Machine-learning estimates, not calculations

P63/mmc Ta3AlC2(0001) on F-43m ZnSe(111)A | ML-estimated r2SCAN+rVV10 (remark: this method failed a lab check: work of separation) | W_sep: 2 J m⁻²
hexagonal Re(10-10) with a hexagonal AuSn(10-11) overlayer | ML-estimated r2SCAN+rVV10 | W_sep: 2.82 J m⁻²
rhombohedral Ba2NF(01-12) with an orthorhombic CrB(111) overlayer | ML-estimated r2SCAN+rVV10 (remark: this method failed a lab check: work of separation) | W_sep: 0.89 J m⁻²
cubic PrMg2(111) with a cubic InTe(100) overlayer | ML-estimated r2SCAN+rVV10 | W_sep: 1.9 J m⁻²
tetragonal AgGaS2(101) with a tetragonal ThOTe(001) overlayer | ML-estimated r2SCAN+rVV10 | W_sep: 0.3 J m⁻²
tetragonal In(110) with a TiSi2(111) (Fddd) overlayer | ML-estimated r2SCAN+rVV10 | W_sep: 1.27 J m⁻²
orthorhombic RuSb2(010) with a trigonal Co2AlSi2(0001) overlayer | ML-estimated r2SCAN+rVV10 (remark: this method failed a lab check: work of separation) | W_sep: 1.74 J m⁻²
P-421m AgYTe2(001) on R-3c IrF3(10-14) | ML-estimated r2SCAN+rVV10 | W_sep: 2.23 J m⁻²
tetragonal AgGaTe2(110) with a cubic Pd16S7(110) overlayer | ML-estimated r2SCAN+rVV10 (remark: this method failed a lab check: work of separation) | W_sep: 1.63 J m⁻²
P63/mmc Mg(10-10) on P4/mmm CuAu(001) | ML-estimated r2SCAN+rVV10 | W_sep: 2.65 J m⁻²
Pm-3n Cr3Si(100) on Pnnm CuSe2(101) | ML-estimated r2SCAN+rVV10 | W_sep: 3.19 J m⁻²
Fm-3m CoSi2(111) on Fm-3m Pt(111) | ML-estimated r2SCAN+rVV10 | W_sep: 4.3 J m⁻²
P4/mmm MnIr(112) on Fm-3m SrO(100) | ML-estimated r2SCAN+rVV10 (remark: this method failed a lab check: work of separation) | W_sep: 1.31 J m⁻²
cubic Mo(110) with a tetragonal Zr9S2(101) overlayer | ML-estimated r2SCAN+rVV10 | W_sep: 3.93 J m⁻²
rhombohedral RbSmS2(10-11) with an orthorhombic Ru2Si(001) overlayer | ML-estimated r2SCAN+rVV10 (remark: this method failed a lab check: work of separation) | W_sep: 1.17 J m⁻²
tetragonal SrGa4(101) with an orthorhombic LaRh(010) overlayer | ML-estimated r2SCAN+rVV10 | W_sep: 2.03 J m⁻²